| Compound | Space group | Functional | Energy of formation [eV per atom] |
|---|---|---|---|
| LuSc₂WBrO₇ | #129 | ML-HSE | -2.98 |
| LiMg₃Hf₄Sn₈ | #115 | ML-r²SCAN | -0.25 |
| GdNbS₄ | #13 | ML-r²SCAN+rVV10 | -1.60 |
| Sr2PdAlO6 | R-3m | ML-r²SCAN | -2.24 |